Machine-learning estimates, not calculations

formula & system & method & remark & transition level above valence band (+3/+1) [eV] \\
\hline
monoclinic hafnia & Ca replacing Hf complexed with a vanadium interstitial & estimated DFT-HSE06 & shallow levels aren't counted & 0.42 \\